Predictions of a model fitted to DFT for known or invented materials (not calculations).

| crystal | symmetry | method | real relative permittivity (n² − k²) at 633 nm |
|---|---|---|---|
| LaCu₄As | #216 | ML-r2SCAN | -0.5 |